LaY3Pb6O18 [R-3m, no. 166] by ML-DD-r2SCANH with spin-orbit coupling → excess of the least direct gap over the band gap by DD-r2SCANH 0.012 eV
K3ZnB5O10 [P2_1/c, no. 14] by ML-DD-r2SCANH with spin-orbit coupling → excess of the least direct gap over the band gap by DD-r2SCANH 0.015 eV
La2PdO5 [Cmcm] by ML-DD-r2SCANH with spin-orbit coupling → excess of the least direct gap over the band gap by DD-r2SCANH 0.091 eV
AgTeI [Pnma, no. 62] by ML-DD-r2SCANH with spin-orbit coupling → excess of the least direct gap over the band gap by DD-r2SCANH 0.048 eV
C7H13CoN6 [P21/m] by ML-DD-r2SCANH → excess of the least direct gap over the band gap by DD-r2SCANH 0.028 eV
Li2WO4·H2O [P2_1, no. 4] by ML-DD-r2SCANH with spin-orbit coupling → excess of the least direct gap over the band gap by DD-r2SCANH 0.040 eV
Cs2ZnSnS4 [C2/c, no. 15] by ML-DD-r2SCANH with spin-orbit coupling → excess of the least direct gap over the band gap by DD-r2SCANH 0.000 eV
CsAgO3 [C2/c, no. 15] by ML-DD-r2SCANH with spin-orbit coupling → excess of the least direct gap over the band gap by DD-r2SCANH 0.083 eV
Ba3Lu2O6 [Cmce, no. 64] by ML-DD-r2SCANH with spin-orbit coupling → excess of the least direct gap over the band gap by DD-r2SCANH 0.004 eV
Sn4TeO7 [F-43m] by ML-DD-r2SCANH with spin-orbit coupling → excess of the least direct gap over the band gap by DD-r2SCANH 0.040 eV
NaRa4Al2B8O18Br3 [P4_2nm, no. 102] by ML-DD-r2SCANH with spin-orbit coupling → excess of the least direct gap over the band gap by DD-r2SCANH 0.000 eV
Cs3KLi2(PO4)2 [P2_1/m, no. 11] by ML-DD-r2SCANH with spin-orbit coupling → excess of the least direct gap over the band gap by DD-r2SCANH 0.017 eV